A fitted model's guesses for materials that may not exist (not calculations).

We ran ML-r²SCAN+D3 on amorphous Ga15Si13S55Te17 (remark: a learned potential made the glass) and found that its estimated band gap (tail states excluded) is 1.50 eV. When amorphous Ga₁₅Te₃₆Se₄₃S₆ (at.%) is calculated with ML-r²SCAN+rVV10 (remark: a learned potential made the glass), the per-atom formation energy is -0.16 eV per atom. When MgCuIn (space group F-43m) is calculated with ML-DFT-PBEsol, the bulk modulus B is 66 GPa. We ran ML-DFT-HSE06 on amorphous Y44Si33Ti12Tc11 oxynitride with 36% N (remark: a learned potential made the glass) and found that its estimated energy gap including band tails is 3.35 eV. When AlCaPtSi₂ (space group C2) is calculated with ML-r²SCAN, quasi-harmonic to first order, the r2SCAN-calculated average linear thermal expansivity at room temperature is 11.3 ppm/°C. When a Hf-for-Cu substitution in CuSbSe₂ (space group Pnma) is calculated with ML-DFT-HSE06 (remark: further charges may be stable), the (0/+) thermodynamic transition level above the valence band edge is 1.13 eV. We ran ML-DFT-r2SCAN on Rh alloyed with Co (T = 550 K) and found that its Gibbs free energy of grain boundary segregation is -0.18 eV. We ran an ML model of a learned potential on amorphous (SiO₂)₀.₈₈₉(Al₂O₃)₀.₁₁₁ and found that its ρ_mass is 2.25 g/cm^3. We ran ML-DFT-r2SCAN on HfF4 (space group C2/c) and found that its effective mass of holes is 5.4 m_0. When Ba₁₀Bi₄O₃ (space group I4/mmm) is calculated with ML-DFT-r2SCAN, the estimated energy band gap is 0.00 eV. When CrN₂O₈ (space group P3̄m1) is calculated with ML-DFT-HSE06, the estimated energy band gap is 2.19 eV. We ran ML-r²SCAN with HSE06 band edges on ZrIr2 on InGaAs2(001) (remark: this method failed a lab check) and found that its ΦBn is -0.14 eV. When a La-for-Hg substitution in ordered Mg₀.₅Hg₀.₅Se (space group P4̄m2) is calculated with ML-DD-RSH-CAM (remark: further charges may be stable), the (0/+) thermodynamic transition level above the valence band edge is 1.98 eV. When the (210) face of BeMn₂Si (space group F4̄3m) is calculated with ML-RPBE, the energy of oxygen adsorption with the revised Perdew–Burke–Ernzerhof (RPBE) functional is -1.31 eV. We ran ML-r²SCAN+rVV10 on BaO₄Se (space group Cmcm) and found that its isotope-pure κph at room temperature, averaged over directions (BTE, r2SCAN) is 1.77 W/m-K. We ran ML-r²SCAN+rVV10 with HSE06 band edges on the NiTe₂/PtSe₂ monolayer junction (remark: this method failed a lab check) and found that its ΦBn is 0.68 eV.